Estimates for ideal, clean interfaces

AgYTe2(001) [P-421m]/SiO2(001) [P41212] interface by ML-estimated r²SCAN+rVV10 → work of separation 1.56 J m-2
TiC(100) [Fm-3m]/Ti3SiC2(10-12) [P63/mmc] interface by ML-estimated r²SCAN+rVV10 → work of separation 3.29 J m-2